Output of a DFT surrogate for possibly hypothetical materials (not calculations):

Within ML-r2SCAN meta-GGA, TiGa3 on InAlP2(001) is found to have an interface energy per unit area of 0.73 J/m^2. the TiPt₃–CdTe (110) interface was studied in ML-r2SCAN meta-GGA, where its interface energy per unit area equals 1.01 J/m^2. MoNi4 on 6H-SiC(0001) was studied in ML-r2SCAN meta-GGA, where its interface energy per unit area equals 1.22 J/m^2. Within ML-r2SCAN meta-GGA, the BePd–4H-SiC (0001̄) interface is found to have an interface energy per unit area of 1.59 J/m^2. Within ML-r2SCAN meta-GGA, the Ru₂B₃–InAs (110) interface is found to have an interface energy per unit area of 1.30 J/m^2. Au5Sn on ZnTe(001) was studied in ML-r2SCAN meta-GGA, where its interface energy per unit area equals 0.37 J/m^2. the NiAs₂–Ga₂AsP (110) interface was studied in ML-r2SCAN meta-GGA, where its interface energy per unit area equals 1.00 J/m^2. Hf3Si2 on AlN(10-10) was studied in ML-r2SCAN meta-GGA, where its interface energy per unit area equals 2.13 J/m^2.